Estimated by a model fitted to DFT

crystal & functional & remark & work of separation [J/m²] \\
\hline
YGe(010)/Ti(10$\bar{1}$1) stack & ML-estimated r2SCAN+rVV10 & - & 3.05 \\
Fm-3m Th(111) on P63/mmc CrSb(0001) & ML-estimated r2SCAN+rVV10 & - & 2.46 \\
Pnma NiGe(011) on P-62m Pt2Ge(10-10) & ML-estimated r2SCAN+rVV10 & - & 2.6 \\
Pm-3n W(111) on Fm-3m PbS(111) & ML-estimated r2SCAN+rVV10 & this method failed a lab check: work of separation & 2.68 \\